| crystal | space group | method | DOS at the Fermi level [per eV per atom] |
|---|---|---|---|
| Mg3Ir4Ga4 | P4/mmm | ML-r2SCAN | 0.31 |